{"compound": "monoclinic barium chromium tungsten oxide BaCrW2O8", "space_group": "P2/c, No. 13", "system": "at 300 K", "method": "ML-r2SCAN+U", "monoisotopic lattice thermal conductivity [W/m-K]": 2.16}
{"compound": "Na(110) on Sc2Si2O7(111) (thortveitite structure)", "method": "ML-r2SCAN+rVV10", "remark": "this method failed a lab check", "interfacial work of separation [J/m²]": 0.59}
{"compound": "monoclinic AmBa4Cu2O12Y", "space_group": "Cm, No. 8", "method": "ML-DFT-r2SCAN", "low-frequency dielectric constant": 22.3}
{"compound": "trigonal tantalum palladium oxide TaPdO3", "space_group": "P-3m1, No. 164", "method": "ML-r2SCAN+rVV10", "predicted electronic band gap [eV]": 0.00}
{"compound": "Pd5In3 on AlGaSb2(001)", "method": "ML-r2SCAN with HSE06 band edges", "remark": "this method failed a lab check", "E_c − E_F at the interface [eV]": 0.45}
{"compound": "Ag24TcP7Te32", "space_group": "P1", "method": "ML-DFT-r2SCAN", "low-frequency dielectric constant": 15.4}
{"compound": "HgMgS (Hg content 25%)/InAsP (P content 93.75%) heterojunction, pseudomorphic on GaAs(110)", "method": "ML-HSE06 with spin–orbit coupling", "remark": "this method failed a lab check", "electron barrier from Hg0.25Mg0.75S into InAs0.0625P0.9375 [eV]": -0.02}
{"compound": "LaV2O6(IO3)", "space_group": "Pbcm", "system": "Ni on V's site", "method": "ML-r2SCAN with HSE06 band edges", "remark": "further charges may be stable", "charge-state transition level (0/-) referenced to the VBM [eV]": 2.05}